# Learned estimates of DFT results (not simulated directly)

- melt-quenched amorphous ZnO<sub>0.27</sub>N<sub>0.48</sub>: ML-r²SCAN with HSE06's shift (remark: a learned potential made the glass; this method failed a lab check) predicted E<sub>g</sub> (Tauc) 1.8 eV